Surrogate-model predictions

Co(0001) [P6_3/mmc]/CuSe2(010) [Pnnm] interface
functional: ML-r2SCAN+rVV10
separation work: 2.16 J m-2

Ca3GeO(121) [Imma]/Cu2SnS3(010) [Cc] interface
functional: ML-r2SCAN+rVV10
separation work: 1.72 J m-2